Please note that all values here are machine-learned estimates of the indicated method's results, not actual calculations or measurements. Some random noise has been added.

The estimated HSE06 binding energy for an interstitial Li atom paired with Nb on the Ge sublattice at nearest-neighbour distance in germanium (remark: all defects neutral) is 0.68 eV.
Method: estimated r2SCAN+rVV10; property: relaxed separation work; structure: a film of W(110) on bixbyite-type Sc2O3(110) with 2/3 ML of N at the interface (remark: this method failed a lab check: a work of adhesion's change between two substrates); value: 1.4 J/m².
If estimated r2SCAN is used for a film of Pd(111) on SiO2(101) (α-cristobalite structure) with 8.6e14 atoms/cm² of B at the interface (remark: not checked against measurements), the resulting relaxed work of separation (cost per unit area of detaching the film, with the impurity on the more favourable face) is about 0.0 J/m².
For the solute segregation energy (energy with the dopant at its preferred interface site less that with it in the semiconductor) for a single Zn atom replacing Si at an interface site in the amorphous Y0.8Al0.2O1.5/Si(001) stack (remark: an idealized interface; a learned potential made the glass), the estimated r2SCAN value is -0.2 eV.
For the nearest-neighbour configuration of a single Ta interstitial and Li on the Sc sublattice in bixbyite Sc2O3, estimated HSE06 gives the neutral complex binding energy as 7.3 eV.
The estimated r2SCAN interface segregation energy (lowest-energy interface site minus semiconductor bulk site) for Zn substituting for Si at the interface that Si(111) forms with Bi (remark: an idealized interface) is -0.7 eV.
In this work, the interstitial-to-cluster binding energy for germanium containing the N interstitial attached to a vacant site bordered by three Sb in substitutional positions (remark: all defects neutral) at the estimated HSE06 level is 1.6 eV.
The entry for Ga(010) on rock salt-type NaF(001) with 7.7e14 S atoms per square centimetre between them (remark: not checked against measurements) records the estimated r2SCAN work of separation (relaxed separated slabs minus the joined interface, per unit area, with the impurity on its preferred side) as about 0.3 J/m².
